formula; method; interfacial energy σ [J m⁻²]
α-FeSi2/β-Ga2O3(010) Schottky junction; ML-r2SCAN; 0.81